ML-r²SCAN+rVV10 gives amorphous B65Si17N18 at 2.611 g/cm³ (remark: a learned potential made the glass) a formation energy relative to the pure elements of -0.11 eV atom⁻¹.
ML-r²SCAN+rVV10 predicts that amorphous Si30Ge15Te55 (remark: a learned potential made the glass) has a formation energy relative to the pure elements of 0.05 eV atom⁻¹.
ML-r²SCAN predicts that amorphous Ni0.74Nb0.2Hf0.06 (remark: a learned potential made the glass) has a formation energy relative to the pure elements of -0.14 eV atom⁻¹.
ML-r²SCAN gives amorphous Zr0.56Nb0.44 (remark: a learned potential made the glass) a formation energy relative to the pure elements of 0.16 eV atom⁻¹.
ML-r²SCAN+rVV10 predicts that amorphous Ga35Nb34Bi31 oxide (remark: a learned potential made the glass) has a formation energy relative to the pure elements of -2.17 eV atom⁻¹.
ML-r²SCAN+rVV10 gives amorphous P60Sr34Y6 oxynitride with 25% N (remark: a learned potential made the glass) a formation energy relative to the pure elements of -2.48 eV atom⁻¹.
ML-r²SCAN+rVV10 predicts that amorphous In0.13Ge0.82Sb0.05 (remark: a learned potential made the glass) has a formation energy relative to the pure elements of 0.16 eV atom⁻¹.
ML-r²SCAN+rVV10 gives amorphous In0.42Sn0.28Hf0.22Ga0.08O1.75 (remark: a learned potential made the glass) a formation energy relative to the pure elements of -2.25 eV atom⁻¹.